Provenance: each value below was estimated by a machine-learned model emulating the named method, and none was calculated or measured. Some random noise has been added.

The binding energy (positive if they attract) (between neutral defects) that ML-estimated HSE06 assigns to Be on Si's site next to O on Si's site in diamond cubic Si (Fd-3m) is about 2.06 eV.
For Re on Si's site next to interstitial O in diamond cubic Si (Fd-3m), ML-estimated HSE06 gives the pairing energy (neutral defects, positive means attraction) as about 0.4 eV.
The value we adopt for the ML-estimated HSE06 total vacancy-dopant binding energy of the Mg3SnV complex in diamond cubic Si (Fd-3m) (remark: all defects neutral) is 5.8 eV.
Here the E_bind for neutral pair from neutral constituents (energy released on pairing) for the zinc-ruthenium pair (Zn_Ge–Ru_i) in zincblende Si0.5Ge0.5 (F-43m, chemically ordered alloy) is given by ML-estimated HSE06 as about 1.97 eV.
